Estimated by a model fitted to DFT

* Pnma NiGe(011) on Pna21 ZnGeN2(100): ML-predicted r2SCAN+rVV10 (remark: this method failed a lab check: work of separation) work of separation 2.44 J/m²
* YCuS2(001)/Rb2Se3(110) interface: ML-predicted r2SCAN+rVV10 work of separation 0.4 J/m²
* MgSe(100)/Pr2O2S(01-11) interface: ML-predicted r2SCAN+rVV10 work of separation 0.92 J/m²
* Fm-3m Ag(110) on Fm-3m KF(100): ML-predicted r2SCAN+rVV10 (remark: this method failed a lab check: work of separation) work of separation 0.34 J/m²
* Sc3InN(100)/FeSi(100) interface: ML-predicted r2SCAN+rVV10 (remark: this method failed a lab check: work of separation) work of separation 4.25 J/m²
* W5Si3(110)/LaPb3(110) interface: ML-predicted r2SCAN+rVV10 work of separation 2.36 J/m²
* Ni3P(110)/CrSb(10-10) interface: ML-predicted r2SCAN+rVV10 work of separation 1.84 J/m²
* ZrTe3(001)/SrZnF4(001) interface: ML-predicted r2SCAN+rVV10 (remark: this method failed a lab check: work of separation) work of separation 0.3 J/m²
* Pnnm Pd2B(101) on P-3m1 Ba5Ta4O15(0001): ML-predicted r2SCAN+rVV10 (remark: this method failed a lab check: work of separation) work of separation 0.82 J/m²
* Rh(001)/Ta-terminated TaB2(0001) (aluminium diboride structure) interface: ML-predicted r2SCAN+rVV10 (remark: this method has passed no lab check, and failed one on pairs that react) work of separation 6.74 J/m²
* Co2FeAl(111)/MgAu(111) interface: ML-predicted r2SCAN+rVV10 work of separation 2.83 J/m²
* MgO2H2(0001)/ZrS2(0001) interface: ML-predicted r2SCAN+rVV10 work of separation 0.3 J/m²
* NbAs(001)/GaP(100) interface: ML-predicted r2SCAN+rVV10 (remark: this method failed a lab check: work of separation) work of separation 3.25 J/m²
* ThTe(111)/Cu3Au(111) interface: ML-predicted r2SCAN+rVV10 work of separation 2.78 J/m²
* P63/mmc Ti(10-11) on P63/mmc Re(10-10): ML-predicted r2SCAN+rVV10 work of separation 5.49 J/m²
* LaMg3(110)/WN(0001) interface: ML-predicted r2SCAN+rVV10 work of separation 4.48 J/m²